None of the values below was calculated or measured; each is a machine-learned estimate of what the named method would yield. Some random noise has been added.

Next is the Sb_Si substitutional defect at the junction of ErSi and Si(110) (remark: an idealized interface), where ML-estimated DFT-r2SCAN puts the dopant segregation energy (positive if the dopant prefers the semiconductor interior to every interface site) at -0.7 eV.
What does ML-estimated DFT-r2SCAN give for the segregation energy (dopant energy at the best interface site minus that inside the semiconductor) of niobium at an interstitial site located at the SiGe(110)/K boundary (remark: an idealized interface)? -2.0 eV.
ML-estimated DFT-r2SCAN interface segregation energy (referenced to the dopant inside the semiconductor, negative if the best interface site attracts it) for interstitial manganese at the buried interface of Ti2Ga3-covered Si(001) (remark: an idealized interface): about -2.24 eV.
Evaluating the minimum segregation energy (interface minus semiconductor interior, at the most favourable site) for the boron-on-Si substitution at an interface site in the V2B3/Si(001) stack (remark: an idealized interface) with ML-estimated DFT-r2SCAN gives -1.2 eV.
ML-estimated DFT-r2SCAN | phosphorus substituting for Si at the plane of contact between Cr3Si and SiGe(110) (remark: an idealized interface) | best-site segregation energy | -1.5 eV
Using ML-estimated DFT-r2SCAN, we find that the bulk-to-interface segregation energy for an extra chromium atom between lattice sites where Ga meets Si(110) (remark: an idealized interface) is -2.1 eV.
The ML-estimated DFT-r2SCAN value of the energy of segregation (dopant at the optimal interface site minus dopant in the semiconductor) for a single iron interstitial where V3Pt (relaxed from COD 1538794) meets Si(111) (remark: an idealized interface) is -2.04 eV.
Density functional theory with ML-estimated DFT-r2SCAN puts the interfacial segregation energy (energy at the preferred interface site, taking the semiconductor interior as zero) for a-Ho0.7Si0.3O1.41N0.16 on Ge(001) with the hafnium interstitial at the interface (remark: an idealized interface; a learned potential made the glass) at -8.19 eV.
